Surrogate-model predictions

Task: estimate the surrogate r2SCAN+rVV10 result for Fm-3m PaN(100) on Fm-3m K2Pt(111) (remark: this method failed a lab check: work of separation).
Answer: work of separation 1.22 J/m²